# Estimates from a network trained on simulations (not simulated directly)

ML-DFT (r2SCAN) gives a-Co<sub>57</sub>Ta<sub>13</sub>Cr<sub>12</sub>P<sub>18</sub> (remark: a learned potential made the glass) a density of 9.59 g/cm³. ML-r2SCAN+rVV10 predicts that glassy Zr<sub>0.46</sub>La<sub>0.19</sub>Hf<sub>0.18</sub>Al<sub>0.17</sub>O<sub>1.087</sub>N<sub>0.488</sub> (remark: a learned potential made the glass) has a density of 6.16 g/cm³. ML-r2SCAN+rVV10 gives glassy Hf<sub>0.44</sub>Al<sub>0.41</sub>Zr<sub>0.15</sub>O<sub>0.86</sub>N<sub>0.623</sub> (remark: a learned potential made the glass) a density of 6.93 g/cm³. ML-r2SCAN+rVV10 predicts that amorphous Si47In40Ge9B4 oxynitride with 12% N (remark: a learned potential made the glass) has a density of 4.40 g/cm³. ML-DFT (r2SCAN) gives a-Cu<sub>89</sub>Hf<sub>5</sub>P<sub>6</sub> (remark: a learned potential made the glass) a density of 9.08 g/cm³. ML-r2SCAN+rVV10 predicts that glassy (HfO<sub>2</sub>)<sub>0.678</sub>(Ta<sub>2</sub>O<sub>5</sub>)<sub>0.149</sub>(SiO<sub>2</sub>)<sub>0.172</sub> (remark: a learned potential made the glass) has a density of 7.86 g/cm³. ML-r2SCAN+rVV10 predicts that amorphous Y50Fe37Si13 oxynitride with 32% N (remark: a learned potential made the glass) has a density of 4.92 g/cm³. ML-r2SCAN+rVV10 predicts that amorphous Pt52Ta48 oxide (remark: a learned potential made the glass) has a density of 7.70 g/cm³. ML-r2SCAN+rVV10 gives glassy (HfO<sub>2</sub>)<sub>0.679</sub>(La<sub>2</sub>O<sub>3</sub>)<sub>0.212</sub>(SrO)<sub>0.109</sub> (remark: a learned potential made the glass) a density of 7.73 g/cm³. ML-r2SCAN+rVV10 predicts that amorphous Sn30In29N23Ga18 oxide (remark: a learned potential made the glass) has a density of 5.94 g/cm³. ML-r2SCAN+rVV10 predicts that glassy (SiO<sub>2</sub>)<sub>0.817</sub>(La<sub>2</sub>O<sub>3</sub>)<sub>0.183</sub> (remark: a learned potential made the glass) has a density of 3.76 g/cm³. ML-r2SCAN+rVV10 predicts that amorphous Zr55Al24Ge21 oxide (remark: a learned potential made the glass) has a density of 4.80 g/cm³. ML-r2SCAN+rVV10 predicts that glassy (HfO<sub>2</sub>)<sub>0.503</sub>(Y<sub>2</sub>O<sub>3</sub>)<sub>0.227</sub>(SiO<sub>2</sub>)<sub>0.27</sub> (remark: a learned potential made the glass) has a density of 6.43 g/cm³. ML-r2SCAN+rVV10 predicts that glassy (GeO<sub>2</sub>)<sub>0.584</sub>(Bi<sub>2</sub>O<sub>3</sub>)<sub>0.299</sub>(SiO<sub>2</sub>)<sub>0.117</sub> (remark: a learned potential made the glass) has a density of 6.36 g/cm³. ML-r2SCAN+rVV10 predicts that glassy (Y<sub>2</sub>O<sub>3</sub>)<sub>0.92</sub>(La<sub>2</sub>O<sub>3</sub>)<sub>0.08</sub> (remark: a learned potential made the glass) has a density of 5.18 g/cm³. ML-DFT (r2SCAN) gives a-Fe<sub>61</sub>Co<sub>12</sub>Si<sub>15</sub>B<sub>12</sub> (remark: a learned potential made the glass) a density of 7.09 g/cm³. ML-r2SCAN+rVV10 gives amorphous Sb96Zr4 oxide (remark: a learned potential made the glass) a density of 5.65 g/cm³. ML-r2SCAN+rVV10 gives amorphous Co72Mg28 oxynitride with 40% N (remark: a learned potential made the glass) a density of 4.80 g/cm³. ML-r2SCAN+rVV10 gives glassy (Ta<sub>2</sub>O<sub>5</sub>)<sub>0.364</sub>(HfO<sub>2</sub>)<sub>0.406</sub>(TiO<sub>2</sub>)<sub>0.196</sub>(Nb<sub>2</sub>O<sub>5</sub>)<sub>0.035</sub> (remark: a learned potential made the glass) a density of 7.49 g/cm³. ML-r2SCAN+rVV10 predicts that glassy (Ta<sub>2</sub>O<sub>5</sub>)<sub>0.413</sub>(Al<sub>2</sub>O<sub>3</sub>)<sub>0.24</sub>(BaO)<sub>0.347</sub> (remark: a learned potential made the glass) has a density of 6.27 g/cm³. ML-r2SCAN+rVV10 gives glassy (Al<sub>2</sub>O<sub>3</sub>)<sub>0.37</sub>(HfO<sub>2</sub>)<sub>0.479</sub>(SnO<sub>2</sub>)<sub>0.151</sub> (remark: a learned potential made the glass) a density of 6.22 g/cm³. ML-r2SCAN+rVV10 predicts that amorphous P75Mg15Mo10 oxide (remark: a learned potential made the glass) has a density of 2.90 g/cm³. ML-r2SCAN+rVV10 predicts that amorphous Al68La32 oxynitride with 32% N (remark: a learned potential made the glass) has a density of 4.45 g/cm³. ML-r2SCAN+rVV10 predicts that glassy (HfO<sub>2</sub>)<sub>0.864</sub>(Al<sub>2</sub>O<sub>3</sub>)<sub>0.119</sub>(Nb<sub>2</sub>O<sub>5</sub>)<sub>0.017</sub> (remark: a learned potential made the glass) has a density of 8.37 g/cm³.